Estimates for ideal, clean interfaces

Fm-3m Cu(111) on P63/mmc Na3P(10-10) by ML-predicted r2SCAN+rVV10 (remark: this method failed a lab check: work of separation) => work of separation 0.93 J/m²